Estimates for ideal, clean interfaces

InSe(0001) [P6₃/mmc]/rhombohedral LaAlO₃(0001) / estimated r2SCAN+rVV10 / work of separation 0.28 J/m²
P4132 Nb3Al2C(110) on Fd-3m ZnAl2S4(110) / estimated r2SCAN+rVV10 (remark: this method failed a lab check: work of separation) / work of separation 2.17 J/m²
Fd-3m La2Hf2O7(110) on I-42m Cu2HgGeS4(110) / estimated r2SCAN+rVV10 / work of separation 0.67 J/m²
Mg(0001)–anti-CdI2-type Ta₂C(0001) interface / estimated r2SCAN+rVV10 (remark: this method has passed no lab check, and failed one on pairs that react) / work of separation 3.09 J/m²
Im-3m Cr(100) on C2/m Al2O3(100) / estimated r2SCAN+rVV10 (remark: this method failed a lab check: work of separation) / work of separation 1.28 J/m²
rhombohedral B(011̄2)/trigonal Ge₂As₂Te₅(0001) / estimated r2SCAN+rVV10 / work of separation 2.27 J/m²
Fm-3m K2S(110) on Fm-3m Li2Se(110) / estimated r2SCAN+rVV10 / work of separation 0.56 J/m²
hexagonal Hf(0001)/rhombohedral MgPSe₃(0001) / estimated r2SCAN+rVV10 (remark: this method failed a lab check: work of separation) / work of separation 3.39 J/m²